Surrogate-model predictions

ML-r2SCAN+rVV10 gives Y(0001) on AlF3(11−20) (rhombohedral trifluoride structure) (remark: this method failed a lab check: a work of adhesion's change between two substrates) a W$_{sep}$ of 1.09 J/m^2. ML-r2SCAN+rVV10 gives Fm-3m TiN(100) on P213 RuSi(100) (remark: this method failed a lab check: work of separation) a W$_{sep}$ of 2.33 J/m^2. ML-r2SCAN+rVV10 predicts that B$_{27}$-TiB (001) on top of hexagonal Ti (10$\bar{1}$0) has a W$_{sep}$ of 5.72 J/m^2. ML-r2SCAN+rVV10 gives cubic YMg (110) on top of orthorhombic Bi$_2$GeO$_5$ (100) (remark: this method failed a lab check: work of separation) a W$_{sep}$ of 3.88 J/m^2. ML-r2SCAN+rVV10 predicts that Fm-3m Rh(111) on P63/mmc Be(10-11) has a W$_{sep}$ of 5.24 J/m^2. ML-r2SCAN+rVV10 gives tetragonal Hf$_3$Te$_2$ (001) on top of tetragonal SrWO$_4$ (112) (remark: this method failed a lab check: work of separation) a W$_{sep}$ of 0.44 J/m^2. ML-r2SCAN+rVV10 predicts that orthorhombic Nb$_3$B$_4$ (001) on top of orthorhombic MgGeN$_2$ (100) (remark: this method failed a lab check: work of separation) has a W$_{sep}$ of 2.93 J/m^2. ML-r2SCAN+rVV10 gives orthorhombic Zn$_2$SnO$_4$ (100) [spinel (110)] on top of cubic HfO$_2$ (110) a W$_{sep}$ of 2.45 J/m^2.